Machine-learning estimates, not calculations

## α-Al2O3, nearest-neighbor pair of a Sn_Al substitution and In at an Al site
ML-HSE06 results
binding energy (positive if they attract) (In_Al(0) + Sn_Al(+1) → In_Al–Sn_Al(+1)): 0.03 eV

## monoclinic ZrO2, complex of S substituting for O and W in place of one Zr atom
ML-estimated HSE06 results
complex binding energy, S_O(+6) + W_Zr(+2) → S_O–W_Zr(+8): -1.89 eV

## polar orthorhombic HfO2, complex of Ta occupying one Hf site and In on the Hf sublattice at nearest-neighbour separation
surrogate HSE06 results
remark: shallow levels aren't counted
transition level below conduction band (+2/+1): 5.75 eV

## bixbyite In2O3 [Ia-3], complex of the Mn-on-In substitution and Mg at a site normally held by In at nearest-neighbour separation
estimated HSE06 results
energy lowering upon pairing, Mg_In(-1) + Mn_In(0) → Mg_In–Mn_In(-1): 0.03 eV

## wurtzite ZnO [P63mc], complex of aluminum at a zinc site and beryllium in place of one zinc atom
surrogate HSE06 results
energy released by the reaction Al_Zn(+1) + Be_Zn(0) → Al_Zn–Be_Zn(+1): -0.02 eV

## 4H-SiC [P63mc], nearest-neighbour pair of S substituting for Si and the Ti_Si substitutional defect
ML-estimated HSE06 results
association energy for S_Si(+1) + Ti_Si(0) → S_Si–Ti_Si(+1): 0.37 eV

## zinc-blende ZnS [F-43m], 1NN complex of an extra Cu atom between lattice sites with Fe substituting for Zn
estimated HSE06 results
remark: shallow levels aren't counted
transition level above valence band (+1/0): 2.74 eV

## anatase TiO2, Ni replacing a Ti atom next to interstitial H
surrogate HSE06 results
binding energy when E_F lies at the conduction band's bottom: 0.49 eV